Crystal & Space group & Method & Remark & Result \\
\hline
Hf$_{0.74}$Zr$_{0.12}$Si$_{0.11}$Al$_{0.03}$O$_{1.985}$ glass & - & ML-r2SCAN+rVV10 & a learned potential made the glass & formation energy -3.62 eV/atom \\
Ba$_{15}$SrHf$_4$Ti$_{12}$O$_{48}$ & R3m & ML-HSE06 & - & estimated band gap 4.22 eV \\
SrTi$_{0.25}$Sn$_{0.75}$O$_3$/KNbO$_3$ interface on a (001) CaTiO$_3$ substrate & - & an ML model of a dielectric-dependent hybrid with spin–orbit coupling & this method failed a lab check & electron barrier from the first layer into the second -2.22 eV \\
magnesium thorium titanium telluride Mg$_8$Th$_7$TiTe$_{16}$ & R3m & ML-r2SCAN+rVV10 & - & bulk modulus 56 GPa \\